| Formula | Space group | System | Functional | Remark | Result |
|---|---|---|---|---|---|
| Au3Mg2Sc | P312 | (0001) surface plane | ML-r2SCAN meta-GGA | - | WF 3.74 eV |
| P4S10 | Cc | - | ML-r2SCAN+D4 | - | estimated electronic band gap 2.62 eV |
| 1L-Sb2Te3 supported on Sn(101) | - | - | ML-r2SCAN+rVV10 with HSE06 band edges | this method failed a lab check | ΦBn -0.15 eV |
| amorphous Zn51Sn36Ti13 oxide | - | - | ML-r2SCAN meta-GGA | a learned potential made the glass | static dielectric constant 16.0 |
| IrTi8Zn3 | P4/mmm | (101) surface plane | ML-r2SCAN meta-GGA | - | WF 3.63 eV |
| Ta63C37 metallic glass (2.101 g/cm3) | - | - | ML-r2SCAN+rVV10 | a learned potential made the glass | modulus of elasticity 225 GPa |
| In0.1875Ga0.8125P/In0.5625Al0.4375As on Al0.9375Ga0.0625Sb(001) | - | - | ML-HSE06 + spin-orbit coupling | this method failed a lab check | conduction band lineup (second layer measured from the first layer) 0.14 eV |
| amorphous Ac0.7Si0.3O1.65/Si gate stack | - | - | ML-r2SCAN with hybrid band edges | a learned potential made the glass; this method failed a lab check | conduction-edge offset (insulator relative to the semiconductor) 2.04 eV |
| 3C-SiC(100)/ScNi2 interface | - | - | ML-r2SCAN meta-GGA | - | specific interface energy γi 1.36 J/m^2 |
| Ta2Ni(110)/InNbO4(010) contact | - | - | ML-r2SCAN+rVV10 with HSE06 band edges | this method failed a lab check | ΦBn 0.72 eV |
| amorphous HfO2 covered by W3Tl | - | - | ML-r2SCAN meta-GGA | a learned potential made the glass; this method failed a lab check | effective gate work function φm,eff 4.05 eV |
| Cu3TaSe4(110) covered by KMgF3(100) | - | - | ML-r2SCAN+rVV10 | this method failed a lab check | ideal work of separation 0.46 J/m^2 |
| amorphous Nb0.8Sc0.2O2.3/InGaAs2 gate stack | - | - | ML-r2SCAN with hybrid band edges | a learned potential made the glass; this method failed a lab check | conduction-edge offset (insulator relative to the semiconductor) 1.64 eV |
| CrHf2Mg3 | P63/mmc | - | ML-r2SCAN meta-GGA | - | enthalpy of formation 0.08 eV/atom |
| Sr2TeS | R-3m | (10-14) surface | ML-r2SCAN+rVV10 | - | ionization potential 4.42 eV |
| Cd2SeTe(001)/AgZn interface | - | - | ML-r2SCAN with HSE06 band edges | this method failed a lab check | ΦBn 0.01 eV |
| MnNi4Zr | P4/mmm | - | ML-r2SCAN meta-GGA | - | estimated electronic band gap 0.00 eV |
| Os(0001) on RuB2(210) (ruthenium diboride structure) | - | - | ML-r2SCAN+rVV10 | this method failed a lab check | ideal work of separation 4.20 J/m^2 |
| Ca2Cu3O7Y2 | Cmcm | point defect v_Cu, in the growth regime where the defect forms most readily | ML-r2SCAN with HSE06 band edges | further charges may be stable | midgap formation energy 0.44 eV |
| ZnxMg1−xS (x = 0.25)/AlxGa1−xAs (x = 0.75) interface, pseudomorphic on GaAs(001) | - | - | ML-HSE06 + spin-orbit coupling | this method failed a lab check | conduction band lineup (second layer measured from the first layer) 0.00 eV |
| Ti5Pt7 | C2/m | (001) surface | ML-RPBE | - | hydrogen adsorption energy calculated with the RPBE functional -0.30 eV |
| Cu2Se3Si | Imm2 | (132) surface plane | ML-r2SCAN meta-GGA | - | surface energy per unit area 0.32 J/m^2 |
| InxGa1−xAs (x = 0.5625)/AlSb interface, pseudomorphic on InAs0.125P0.875(110) | - | - | ML-HSE06 + spin-orbit coupling | this method failed a lab check | valence band lineup (first layer measured from the second layer) -0.46 eV |
| amorphous Si43La25Ta19Al13 oxynitride with 26% N | - | - | ML-r2SCAN meta-GGA | a learned potential made the glass | estimated electronic band gap taking tail states into account 3.02 eV |